{"formula": "Mn2P", "sg": "P-62m", "case": "(11-21) surface", "xc": "an ML model of the study of adsorption in HSE06+D4 (starting from r²SCAN+rVV10's structures)", "E_ads of CO (HSE06+D4) [eV]": -1.98}